Estimated by a model fitted to DFT

At the estimated r2SCAN+rVV10 level, P63/mmc Nb2AlC(0001) on P63/mmc Ho(10-11) shows a work of separation of 3.38 J/m². According to estimated r2SCAN+rVV10, the interface between Hf(0001) and Ti-terminated Ti$_{5}$Si$_{3}$(10$\bar{1}$1) (remark: this method has passed no lab check, and failed one on pairs that react) has a work of separation of 3.73 J/m². At the estimated r2SCAN+rVV10 level, P-6m2 MoC(10-10) on P63/mmc LiNbO2(0001) (remark: this method failed a lab check: work of separation) shows a work of separation of 1.32 J/m². According to estimated r2SCAN+rVV10, P-3m1 SrMg2As2(0001) on Pmn21 Ag3PS4(010) has a work of separation of 0.74 J/m². According to estimated r2SCAN+rVV10, monoclinic ScTaO$_{4}$(010)/orthorhombic Sr$_{3}$SiO(010) has a work of separation of 1.54 J/m². At the estimated r2SCAN+rVV10 level, trigonal Si$_{3}$N$_{4}$(10$\bar{1}$0)/monoclinic SrGa$_{4}$O$_{7}$(001) shows a work of separation of 2.16 J/m². At the estimated r2SCAN+rVV10 level, cubic Rh(111)/trigonal Zr$_{5}$Te$_{6}$(10$\bar{1}$1) shows a work of separation of 2.06 J/m². At the estimated r2SCAN+rVV10 level, TaN(11$\bar{2}$0) (P$\bar{6}$2m)/tetragonal CuInTe$_{2}$(001) (remark: this method failed a lab check: work of separation) shows a work of separation of 0.64 J/m². According to estimated r2SCAN+rVV10, orthorhombic NiSb$_{2}$(010)/hexagonal TaSi$_{2}$(10$\bar{1}$0) has a work of separation of 2.28 J/m². According to estimated r2SCAN+rVV10, orthorhombic BiF$_{3}$(101)/orthorhombic Ba$_{2}$ZnSb$_{2}$(011) has a work of separation of 0.99 J/m². At the estimated r2SCAN+rVV10 level, cubic CoAl(110)/cubic InP(111)B (remark: this method failed a lab check: work of separation) shows a work of separation of 2.31 J/m². At the estimated r2SCAN+rVV10 level, orthorhombic InS(010)/cubic SrTiO$_{3}$(110) shows a work of separation of 0.82 J/m².